ML-r²SCAN gives Mg2LaCu3 [P4/mmm] a plasma frequency of 5.29 eV.
ML-r²SCAN gives Mn₂Nb₈Zn₅In₅Cu₂ [P1̄] a plasma frequency of 2.03 eV.
ML-r²SCAN gives NaMg₂TlO₇ [Pna2₁] an energy of formation of -1.41 eV per atom.
ML-r²SCAN predicts that the (001) surface of Mn₅Ga₆ [C2/m] has a surface energy of 1.20 J/m².
ML-r2SCAN+rVV10 gives Sb₄Si₂Se₉ [Pbam] a hole mass of 1.06 m_e.
ML-r²SCAN predicts that a-NiWP (atomic ratio Ni:W:P = 47:23:30) (remark: a learned potential made the glass; the modulus is about 15% above a fully relaxed glass's) has a Young's modulus of 159 GPa.
ML-HSE06+SOC predicts that the InAlP (In content 62.5%)/MgSe heterojunction, coherently strained to (001)-oriented Zn₀.₂₅Cd₀.₇₅Se (remark: this method failed a lab check) has a hole barrier from the first layer into the second of 1.33 eV.
ML-r2SCAN+rVV10 gives a neutral indium vacancy in InAl₄Sb₅ [Imm2] (μ_In at the In-rich limit) a defect formation energy of 2.82 eV.
ML-r²SCAN gives AgAu₂In₂ [Pmmn] a shear modulus of 20.8 GPa.
ML-r²SCAN predicts that La₆Y₁₈ZnGa₃Au₄ [Pm] has an energy of formation of -0.40 eV per atom.
ML-r2SCAN+rVV10 gives Fm3̄m Al(110) on top of P3̄m1 La₂O₂S(0001) (remark: this method failed a lab check) a work of separation of 1.08 J/m².
ML-HSE06 gives Gd₂ScBeAlTe₄O₁₅ [R3] an electronic permittivity of 3.82.